Estimated by a model fitted to DFT

formula  space group  system  theory  remark  result
monoclinic ZrO2  #14  In_Zr–C_O pair  ML-predicted HSE06 hybrid DFT  shallow levels aren't counted  ε(0/3-) − E_v 3.24 eV
beta-Si3N4  #176  Sn_Si–Hf_Si pair  estimated HSE06 hybrid DFT  shallow levels aren't counted  ε(0/2-) − E_v 3.99 eV
monoclinic HfO2  -  interstitial vanadium atom adjacent to Hf-site Zr  estimated HSE06 hybrid DFT  shallow levels aren't counted  ε(+/0) − E_v 3.97 eV
GaN  -  Cr_i–O_N pair  estimated HSE06 hybrid DFT  shallow levels aren't counted  ε(2+/+) − E_v 1.93 eV